the interface of Al<sub>0.4375</sub>Ga<sub>0.5625</sub>As<sub>0.4375</sub>P<sub>0.5625</sub> with InP<sub>0.8125</sub>As<sub>0.1875</sub>, (001) orientation, at the in-plane lattice constant of GaP was studied in ML-HSE06+SOC (remark: this method failed a lab check), where its valence band offset (Al<sub>0.4375</sub>Ga<sub>0.5625</sub>As<sub>0.4375</sub>P<sub>0.5625</sub> relative to InAs<sub>0.1875</sub>P<sub>0.8125</sub>) equals -0.43 eV. Within ML-HSE06+SOC, the interface of Al<sub>0.3125</sub>Ga<sub>0.6875</sub>As<sub>0.8125</sub>P<sub>0.1875</sub> with Ga<sub>0.875</sub>Al<sub>0.125</sub>As, (001) orientation, at the in-plane lattice constant of GaAs (remark: this method failed a lab check) is found to have a valence band offset (Al<sub>0.3125</sub>Ga<sub>0.6875</sub>As<sub>0.8125</sub>P<sub>0.1875</sub> relative to Al<sub>0.125</sub>Ga<sub>0.875</sub>As) of -0.17 eV. Within ML-HSE06+SOC, the interface of CdSe with Al<sub>0.25</sub>In<sub>0.75</sub>As, (001) orientation, at the in-plane lattice constant of GaSb (remark: this method failed a lab check) is found to have a valence band offset (CdSe relative to In<sub>0.75</sub>Al<sub>0.25</sub>As) of -0.75 eV. the interface of Si<sub>0.625</sub>Ge<sub>0.34375</sub>Sn<sub>0.03125</sub> with Ge, (001) orientation, at the in-plane lattice constant of Si<sub>0.25</sub>Ge<sub>0.75</sub> was studied in ML-HSE06+SOC (remark: this method failed a lab check), where its valence band offset (Si<sub>0.625</sub>Ge<sub>0.34375</sub>Sn<sub>0.03125</sub> relative to Ge) equals -0.46 eV. Within ML-HSE06+SOC, In0.75Ga0.25As0.1875P0.8125/In0.25Al0.625Ga0.125As on GaAs(001) (remark: this method failed a lab check) is found to have a valence band offset (In<sub>0.75</sub>Ga<sub>0.25</sub>As<sub>0.1875</sub>P<sub>0.8125</sub> relative to In<sub>0.25</sub>Al<sub>0.625</sub>Ga<sub>0.125</sub>As) of -0.01 eV. the interface of Ga<sub>0.625</sub>Al<sub>0.375</sub>N with Al<sub>0.75</sub>In<sub>0.25</sub>N, (10−10) orientation, at the in-plane lattice constant of ZnO was studied in ML-HSE06+SOC (remark: this method failed a lab check), where its valence band offset (Al<sub>0.375</sub>Ga<sub>0.625</sub>N relative to In<sub>0.25</sub>Al<sub>0.75</sub>N) equals 0.02 eV. Within ML-HSE06+SOC, AlN/In0.375Al0.625N on ZnO(0001) (remark: this method failed a lab check) is found to have a valence band offset (AlN relative to In<sub>0.375</sub>Al<sub>0.625</sub>N) of -0.40 eV. the interface of Ga<sub>0.6875</sub>In<sub>0.3125</sub>P with Al<sub>0.5</sub>In<sub>0.5</sub>P, (110) orientation, at the in-plane lattice constant of GaAs was studied in ML-HSE06+SOC (remark: this method failed a lab check), where its valence band offset (In<sub>0.3125</sub>Ga<sub>0.6875</sub>P relative to In<sub>0.5</sub>Al<sub>0.5</sub>P) equals 0.30 eV. Within ML-HSE06+SOC, ZnO/In0.3125Al0.6875N on ZnO(10−10) (remark: this method failed a lab check) is found to have a valence band offset (ZnO relative to In<sub>0.3125</sub>Al<sub>0.6875</sub>N) of 0.13 eV. Within ML-HSE06+SOC, the interface of Ga<sub>0.8125</sub>In<sub>0.1875</sub>N with Ga<sub>0.3125</sub>Al<sub>0.6875</sub>N, (0001) orientation, at the in-plane lattice constant of GaN (remark: this method failed a lab check) is found to have a valence band offset (In<sub>0.1875</sub>Ga<sub>0.8125</sub>N relative to Al<sub>0.6875</sub>Ga<sub>0.3125</sub>N) of 0.63 eV. Within ML-HSE06+SOC, InP/MgSe0.5Te0.5 on InP(110) (remark: this method failed a lab check) is found to have a valence band offset (InP relative to MgSe<sub>0.5</sub>Te<sub>0.5</sub>) of 0.38 eV. Within ML-HSE06+SOC, GaAs0.25P0.75/In0.125Ga0.875As0.625P0.375 on GaAs(110) (remark: this method failed a lab check) is found to have a valence band offset (GaAs<sub>0.25</sub>P<sub>0.75</sub> relative to In<sub>0.125</sub>Ga<sub>0.875</sub>As<sub>0.625</sub>P<sub>0.375</sub>) of -0.10 eV. InAs/Hg0.125Zn0.875S on Hg0.125Zn0.875S(001) was studied in ML-HSE06+SOC (remark: this method failed a lab check), where its valence band offset (InAs relative to Hg<sub>0.125</sub>Zn<sub>0.875</sub>S) equals 1.81 eV. the interface of Ga<sub>0.0625</sub>In<sub>0.9375</sub>As with In<sub>0.625</sub>Al<sub>0.0625</sub>Ga<sub>0.3125</sub>As, (001) orientation, at the in-plane lattice constant of GaSb was studied in ML-HSE06+SOC (remark: this method failed a lab check), where its valence band offset (In<sub>0.9375</sub>Ga<sub>0.0625</sub>As relative to In<sub>0.625</sub>Al<sub>0.0625</sub>Ga<sub>0.3125</sub>As) equals -0.08 eV. In0.25Ga0.75As/In0.375Al0.625As0.75P0.25 on InP(001) was studied in ML-HSE06+SOC (remark: this method failed a lab check), where its valence band offset (In<sub>0.25</sub>Ga<sub>0.75</sub>As relative to In<sub>0.375</sub>Al<sub>0.625</sub>As<sub>0.75</sub>P<sub>0.25</sub>) equals 0.43 eV. Within ML-HSE06+SOC, the interface of Ge<sub>0.8125</sub>Si<sub>0.1875</sub> with Ge<sub>0.25</sub>Si<sub>0.75</sub>, (110) orientation, at the in-plane lattice constant of Ge (remark: this method failed a lab check) is found to have a valence band offset (Si<sub>0.1875</sub>Ge<sub>0.8125</sub> relative to Si<sub>0.75</sub>Ge<sub>0.25</sub>) of 0.32 eV. the interface of Cd<sub>0.0625</sub>Mg<sub>0.9375</sub>S<sub>0.125</sub>Te<sub>0.875</sub> with Cd<sub>0.8125</sub>Hg<sub>0.1875</sub>Te, (001) orientation, at the in-plane lattice constant of CdTe was studied in ML-HSE06+SOC (remark: this method failed a lab check), where its valence band offset (Cd<sub>0.0625</sub>Mg<sub>0.9375</sub>S<sub>0.125</sub>Te<sub>0.875</sub> relative to Hg<sub>0.1875</sub>Cd<sub>0.8125</sub>Te) equals -0.66 eV. the interface of In<sub>0.1875</sub>Al<sub>0.25</sub>Ga<sub>0.5625</sub>As with In<sub>0.375</sub>Al<sub>0.625</sub>As<sub>0.75</sub>P<sub>0.25</sub>, (001) orientation, at the in-plane lattice constant of Si<sub>0.25</sub>Ge<sub>0.75</sub> was studied in ML-HSE06+SOC (remark: this method failed a lab check), where its valence band offset (In<sub>0.1875</sub>Al<sub>0.25</sub>Ga<sub>0.5625</sub>As relative to In<sub>0.375</sub>Al<sub>0.625</sub>As<sub>0.75</sub>P<sub>0.25</sub>) equals 0.26 eV. the interface of Zn<sub>0.875</sub>Cd<sub>0.125</sub>O with Zn<sub>0.75</sub>Mg<sub>0.25</sub>O, (0001) orientation, at the in-plane lattice constant of GaN was studied in ML-HSE06+SOC (remark: this method failed a lab check), where its valence band offset (Cd<sub>0.125</sub>Zn<sub>0.875</sub>O relative to Mg<sub>0.25</sub>Zn<sub>0.75</sub>O) equals 0.26 eV. Within ML-HSE06+SOC, the interface of In<sub>0.4375</sub>Ga<sub>0.5625</sub>P<sub>0.1875</sub>Sb<sub>0.8125</sub> with In<sub>0.3125</sub>Ga<sub>0.6875</sub>As<sub>0.75</sub>Sb<sub>0.25</sub>, (001) orientation, at the in-plane lattice constant of InAs (remark: this method failed a lab check) is found to have a valence band offset (In<sub>0.4375</sub>Ga<sub>0.5625</sub>P<sub>0.1875</sub>Sb<sub>0.8125</sub> relative to In<sub>0.3125</sub>Ga<sub>0.6875</sub>As<sub>0.75</sub>Sb<sub>0.25</sub>) of 0.19 eV. Within ML-HSE06+SOC, the interface of Ge<sub>0.28125</sub>Si<sub>0.71875</sub> with Si<sub>0.78125</sub>Ge<sub>0.09375</sub>Sn<sub>0.125</sub>, (001) orientation, at the in-plane lattice constant of Ge (remark: this method failed a lab check) is found to have a valence band offset (Si<sub>0.71875</sub>Ge<sub>0.28125</sub> relative to Si<sub>0.78125</sub>Ge<sub>0.09375</sub>Sn<sub>0.125</sub>) of -0.02 eV. Within ML-HSE06+SOC, In0.1875Al0.8125As0.125Sb0.875/Hg0.1875Zn0.0625Cd0.3125Mg0.4375S0.75Se0.25 on Si(001) (remark: this method failed a lab check) is found to have a valence band offset (In<sub>0.1875</sub>Al<sub>0.8125</sub>As<sub>0.125</sub>Sb<sub>0.875</sub> relative to Hg<sub>0.1875</sub>Zn<sub>0.0625</sub>Cd<sub>0.3125</sub>Mg<sub>0.4375</sub>S<sub>0.75</sub>Se<sub>0.25</sub>) of 2.10 eV. Within ML-HSE06+SOC, Al0.6875Ga0.3125As/AlP0.375Sb0.625 on InP(001) (remark: this method failed a lab check) is found to have a valence band offset (Al<sub>0.6875</sub>Ga<sub>0.3125</sub>As relative to AlP<sub>0.375</sub>Sb<sub>0.625</sub>) of -0.24 eV. the interface of CdS with In<sub>0.6875</sub>Al<sub>0.3125</sub>As<sub>0.6875</sub>P<sub>0.3125</sub>, (110) orientation, at the in-plane lattice constant of GaSb was studied in ML-HSE06+SOC (remark: this method failed a lab check), where its valence band offset (CdS relative to In<sub>0.6875</sub>Al<sub>0.3125</sub>As<sub>0.6875</sub>P<sub>0.3125</sub>) equals -1.12 eV.